Estimates for ideal, clean interfaces

Within surrogate r2SCAN+rVV10, NaInSe2(01-12) grown on Sr4P2O(101) is found to have a work of separation of 0.6 J/m².
Within surrogate r2SCAN+rVV10, Fd-3m YNi2(111) on R-3c IrF3(0001) (remark: this method failed a lab check: work of separation) is found to have a work of separation of 5.9 J/m².